This document contains no calculations or measurements, only machine-learned estimates of what each named method would give. Some random noise has been added.

Property: work of adhesion (energy per area to part the interface into relaxed surfaces, leaving the impurity where the energy is lower); system: Ru(0001) on Hf-ended HfB2(0001) (aluminium diboride structure) with 1.3e15 atoms/cm² of Cl where the two meet (remark: this method has passed no lab check, and failed one on pairs that react); ML-r2SCAN+rVV10 value: about 1.2 J/m².
For Au(111) on YOF(0001) (rhombohedral oxyfluoride structure) with F at a dose of 1.0e15 cm^-2 trapped beneath the film (remark: not checked against measurements), the work of separation (relaxed, with the impurity staying on whichever surface gives the lower energy) expected from ML-r2SCAN is 0.9 J/m².
The ML-r2SCAN+rVV10 value of the interfacial work of separation (both surfaces relaxed, impurity retained by the one that binds it more strongly) for a layer of CoAl(110) on a substrate of V-ended VB2(0001) (aluminium diboride structure) with a sheet density of 2.4e14 C atoms per cm² sandwiched between them (remark: this method has passed no lab check, and failed one on pairs that react) is 5.02 J/m².
Modelling the Sr(001)/Ti-ended aluminium diboride-type TiB2(0001) junction incorporating H at 1.83 monolayer coverage (remark: not checked against measurements) with ML-r2SCAN, one finds that the work of separation after relaxation is 1.09 J/m2.
ML-r2SCAN+rVV10 predicts the work of separation after relaxation for the Sr(111)/anti-CdI2-type Ta2C(01-11) boundary decorated with B at 12.2 atoms per nm² (remark: this method has passed no lab check, and failed one on pairs that react) to be 2.7 J/m².
When Ag(111) bonded to WB(112) (α-MoB structure) with Zr at an areal density of 10.4 nm^-2 in between (remark: this method has passed no lab check, and failed one on pairs that react) is treated with ML-r2SCAN+rVV10, the work of adhesion (energy per area to part the interface into relaxed surfaces, leaving the impurity where the energy is lower) is 3.04 J/m².
Here the relaxed work of separation (impurity left on the energetically preferred surface) for Fe(110) deposited over a sheet density of 5.2e14 Cl atoms per cm² on MoB(112) (α-MoB structure) (remark: not checked against measurements) is given by ML-r2SCAN as 0.55 J/m2.
Entry for Os(0001)/W-ended WC(0001) (tungsten carbide structure) with 2/3 ML of N between film and substrate (remark: this method has passed no lab check, and failed one on pairs that react): ML-r2SCAN+rVV10 relaxed work of separation (impurity left on the energetically preferred surface) = about 3.4 J/m².
In ML-r2SCAN, the relaxed separation energy per unit area associated with an overlayer of NiAl(110) on NbN(001) (rock salt structure) with S at a coverage of 1/2 ML at the buried interface (remark: not checked against measurements) is about 1.2 J/m².
For Mo(110) on tetragonal zirconia-type ZrO2(101) with S at a dose of 5.9e14 cm^-2 trapped beneath the film (remark: this method failed a lab check: a work of adhesion's change between two substrates), we find the ML-r2SCAN+rVV10 relaxed adhesion energy (work per area to split the interface, minimized over which surface keeps the impurity) to be 0.6 J/m².
Density functional theory with ML-r2SCAN puts the work of separation (relaxed, with the impurity staying on whichever surface gives the lower energy) for RuAl(110) in contact with rock salt-type TiC(001) across an interface containing N at a dose of 5.4e14 cm^-2 (remark: not checked against measurements) at 2.75 J/m².
Property: work of separation (relaxed separated slabs minus the joined interface, per unit area, with the impurity on its preferred side); system: the Ag(001)/ζ-Fe2N-type Mo2C(111) stack with H at 13.3 atoms per nm² between the layers (remark: this method has passed no lab check, and failed one on pairs that react); ML-r2SCAN+rVV10 value: 1.5 J/m².
With the ML-r2SCAN functional, the film-substrate work of separation (including relaxation, with the impurity remaining on the surface where it is more stable) for an overlayer of Au(111) on RuO2(110) (rutile structure) with 9.4e14 Mn atoms per square centimetre at the buried interface (remark: not checked against measurements) works out to 1.69 J/m².
